Machine-learning estimates, not calculations

At the ML-predicted r2SCAN+rVV10 level, the MoP(0001) [P-6m2]/ZrN(100) [Fm-3m] interface shows a work of separation W_sep of 3.1 J/m2. According to ML-predicted r2SCAN+rVV10, the Rh(100) [Fm-3m]/BaSiN2(010) [Cmce] interface (remark: this method failed a lab check: work of separation) has a work of separation W_sep of 1 J/m2. At the ML-predicted r2SCAN+rVV10 level, the MgCu2(100) [Fd-3m]/InOF(011) [Fddd] interface (remark: this method failed a lab check: work of separation) shows a work of separation W_sep of 2.1 J/m2. According to ML-predicted r2SCAN+rVV10, the Gd2BiO2(101) [I4/mmm]/Al(110) [Fm-3m] interface has a work of separation W_sep of 1.2 J/m2. According to ML-predicted r2SCAN+rVV10, the Sc2C(01-11) [P-3m1]/Cu(111) [Fm-3m] interface has a work of separation W_sep of 2.6 J/m2. According to ML-predicted r2SCAN+rVV10, Im-3m Fe(111) on Pnma SrGd2O4(100) (remark: this method failed a lab check: work of separation) has a work of separation W_sep of 1 J/m2. According to ML-predicted r2SCAN+rVV10, the Ca(100) [Fm-3m]/Ti5Al2C3(0001) [R-3m] interface has a work of separation W_sep of 1.9 J/m2. At the ML-predicted r2SCAN+rVV10 level, the ScVO4(101) [I41/amd]/InSe(0001) [P63/mmc] interface shows a work of separation W_sep of 0.4 J/m2.